{"compound": "CsLiO4PRb", "space_group": "Pnma, #62", "system": "300 K", "method": "ML-r2SCAN", "isotopically pure κph [W m⁻¹ K⁻¹]": 0.86}
{"compound": "AgNb2O7Rh", "space_group": "C2, #5", "system": "300 K", "method": "ML-r2SCAN", "isotopically pure κph [W m⁻¹ K⁻¹]": 1.84}
{"compound": "CdRb2Sn", "space_group": "Cmcm, #63", "system": "300 K", "method": "ML-r2SCAN", "isotopically pure κph [W m⁻¹ K⁻¹]": 0.58}
{"compound": "LiAcPH", "space_group": "P4/nmm", "system": "temperature: 300", "method": "ML-r2SCAN", "κL (avg., isotopically pure, 300 K, r2SCAN-BTE) [W m⁻¹ K⁻¹]": 6.7}
{"compound": "GeO6Ta3", "space_group": "R-3, #148", "system": "300 K", "method": "ML-r2SCAN+U", "isotopically pure κph [W m⁻¹ K⁻¹]": 5.1}
{"compound": "Hf8O32SiTi7", "space_group": "C2/c, #15", "method": "ML-r2SCAN", "κL (avg., isotopically pure, 300 K, r2SCAN-BTE) [W m⁻¹ K⁻¹]": 2.67}
{"compound": "ordered Mg0.5Hg0.5N4", "space_group": "C2/m, #12", "system": "temperature: 300", "method": "ML-r2SCAN", "κL (avg., isotopically pure, 300 K, r2SCAN-BTE) [W m⁻¹ K⁻¹]": 1.62}
{"compound": "Li3RhO3", "space_group": "P-1", "system": "at 300 K", "method": "ML-r2SCAN+U", "isotopically pure κph [W m⁻¹ K⁻¹]": 7.0}
{"compound": "F25Ga3I2K12O12S3", "space_group": "C2/c, #15", "system": "300 K", "method": "ML-r2SCAN", "isotopically pure κph [W m⁻¹ K⁻¹]": 0.53}
{"compound": "H2SZr", "space_group": "R3m, #160", "system": "300 K", "method": "ML-r2SCAN", "isotopically pure κph [W m⁻¹ K⁻¹]": 29.8}
{"compound": "K3Sc4Te12TiY2", "space_group": "P2/c, #13", "system": "temperature: 300", "method": "ML-r2SCAN+rVV10", "κL (avg., isotopically pure, 300 K, r2SCAN-BTE) [W m⁻¹ K⁻¹]": 1.25}
{"compound": "BaYCuTe3", "space_group": "Cmcm", "system": "at 300 K", "method": "ML-r2SCAN+rVV10", "isotopically pure κph [W m⁻¹ K⁻¹]": 1.66}
{"compound": "Al2H14Na6Sr", "space_group": "C2, #5", "method": "ML-r2SCAN", "κL (avg., isotopically pure, 300 K, r2SCAN-BTE) [W m⁻¹ K⁻¹]": 1.84}
{"compound": "Nb8NdO32Sm7", "space_group": "R-3m, #166", "system": "300 K", "method": "ML-r2SCAN", "isotopically pure κph [W m⁻¹ K⁻¹]": 2.16}
{"compound": "CsPrS2", "space_group": "R-3m, #166", "system": "300 K", "method": "ML-r2SCAN+rVV10", "isotopically pure κph [W m⁻¹ K⁻¹]": 3.3}
{"compound": "alpha-La2S3", "method": "ML-r2SCAN+rVV10", "κL (avg., isotopically pure, 300 K, r2SCAN-BTE) [W m⁻¹ K⁻¹]": 2.82}
{"compound": "AgBa3O9Ta2", "space_group": "C2/m, #12", "system": "300 K", "method": "ML-r2SCAN", "isotopically pure κph [W m⁻¹ K⁻¹]": 2.33}
{"compound": "AsDyO4", "space_group": "C2/c, #15", "system": "300 K", "method": "ML-r2SCAN", "isotopically pure κph [W m⁻¹ K⁻¹]": 7.3}
{"compound": "AlCuSeTe", "space_group": "I2_12_12_1, #24", "system": "300 K", "method": "ML-r2SCAN+rVV10", "isotopically pure κph [W m⁻¹ K⁻¹]": 5.5}
{"compound": "CrIrMg4S16Sc6", "space_group": "Pmn2_1, #31", "method": "ML-r2SCAN+rVV10", "κL (avg., isotopically pure, 300 K, r2SCAN-BTE) [W m⁻¹ K⁻¹]": 4.0}
{"compound": "AlGd3NiO7", "space_group": "P6_3, #173", "system": "300 K", "method": "ML-r2SCAN", "isotopically pure κph [W m⁻¹ K⁻¹]": 2.99}
{"compound": "Li6LaAs3", "space_group": "R3m", "system": "at 300 K", "method": "ML-r2SCAN+rVV10", "isotopically pure κph [W m⁻¹ K⁻¹]": 2.19}
{"compound": "MgSe4Ta2", "space_group": "Imm2, #44", "system": "300 K", "method": "ML-r2SCAN", "isotopically pure κph [W m⁻¹ K⁻¹]": 7.8}
{"compound": "BiSSbTe2", "space_group": "R3m, #160", "method": "ML-r2SCAN", "κL (avg., isotopically pure, 300 K, r2SCAN-BTE) [W m⁻¹ K⁻¹]": 1.41}
{"compound": "B2BaBe2FKO6", "space_group": "P6_3/m, #176", "system": "300 K", "method": "ML-r2SCAN", "isotopically pure κph [W m⁻¹ K⁻¹]": 2.43}
{"compound": "Bi4HgK4Rb4Zn", "space_group": "Pmn2_1, #31", "system": "temperature: 300", "method": "ML-r2SCAN+rVV10", "κL (avg., isotopically pure, 300 K, r2SCAN-BTE) [W m⁻¹ K⁻¹]": 0.33}
{"compound": "Ag2HfO6Te", "space_group": "Cm, #8", "system": "300 K", "method": "ML-r2SCAN", "isotopically pure κph [W m⁻¹ K⁻¹]": 2.06}
{"compound": "AgF4Ti", "space_group": "Pbcn, #60", "system": "300 K", "method": "ML-r2SCAN+U", "isotopically pure κph [W m⁻¹ K⁻¹]": 1.14}
{"compound": "CaMgP2Ra", "space_group": "P1, #1", "method": "ML-r2SCAN+rVV10", "κL (avg., isotopically pure, 300 K, r2SCAN-BTE) [W m⁻¹ K⁻¹]": 2.14}
{"compound": "Li2B2Se5", "space_group": "Cmcm", "system": "at 300 K", "method": "ML-r2SCAN+rVV10", "isotopically pure κph [W m⁻¹ K⁻¹]": 1.26}
{"compound": "BeF6GdRb", "space_group": "P-1, #2", "system": "300 K", "method": "ML-r2SCAN", "isotopically pure κph [W m⁻¹ K⁻¹]": 1.10}
{"compound": "FeMgO4Sn", "space_group": "Imma, #74", "system": "300 K", "method": "ML-r2SCAN+U", "isotopically pure κph [W m⁻¹ K⁻¹]": 18.3}